# Properties predicted by machine learning for possibly hypothetical materials (not first-principles results)

Formula	Space group	Functional	Transverse elastic wave velocity vt [km s⁻¹]
TbRu2Ge2	I4/mmm	ML-r²SCAN	2.66
Nb2Se	P4/nmm, No. 129	ML-r²SCAN+rVV10	2.46
Ca2Sc2As2S	I4/mmm, No. 139	ML-r²SCAN+rVV10	3.39
VIr4Au4	P-3m1, No. 164	ML-r²SCAN	1.77
ScCo2Tl	Pmma	ML-r²SCAN+rVV10	2.13
ScHfMo4	F-43m, No. 216	ML-r²SCAN	2.52
YbZn4Cd	F-43m, No. 216	ML-r²SCAN	1.83
SrLa2IrNi6	P21/c	ML-r²SCAN	1.97
KNb2CS2	R-3m, No. 166	ML-r²SCAN	3.62
ScCeSnN	P63mc, No. 186	ML-r²SCAN	2.95
Ge3PTe2	C2/c	ML-r²SCAN+rVV10	2.00
ErZn11Al	C2/m, No. 12	ML-r²SCAN	2.84
Cu6Ni3Te3Se12O8	Cmm2, No. 35	ML-r²SCAN+U	1.76
CsMgCr2Pt2RhO8	P-1, No. 2	ML-r²SCAN+U	2.39
CuAlTeO6	P42nm	ML-r²SCAN	4.54
BaMgZn2Ge2	P-3m1, No. 164	ML-r²SCAN	2.33
LiCrBO3(OH)	Cc, No. 9	ML-r²SCAN+U	5.03
Zn5Co3	Cmmm	ML-r²SCAN	2.63
Y4Mg3Pd2	P2/m	ML-r²SCAN	2.18
Y2Rh3PdAs4	P-1, No. 2	ML-r²SCAN	2.05
ZrTiMn3Ni	R3, No. 146	ML-r²SCAN	3.27
Rh6Ga5Si	Cmmm, No. 65	ML-r²SCAN	2.55
Ca2HfIrO6	P21/c	ML-r²SCAN+U	3.21
BaCrAuO2	C2	ML-r²SCAN+U	1.96
Ca2AgGe	P-43m, No. 215	ML-r²SCAN	2.37
LaPtNiSi2	I-4m2	ML-r²SCAN	2.57
RbIn5Se8	C2/m, No. 12	ML-r²SCAN	1.67
Nd5NSe4	P21/m, No. 11	ML-r²SCAN	2.47
CaYCo2Al4	P21/m, No. 11	ML-r²SCAN	3.48
Rh2(SO4)3	R-3	ML-r²SCAN	3.37
Mn2CoInN	P4/mmm, No. 123	ML-r²SCAN	3.04
Rh2SiP2	I-42d, No. 122	ML-r²SCAN	3.26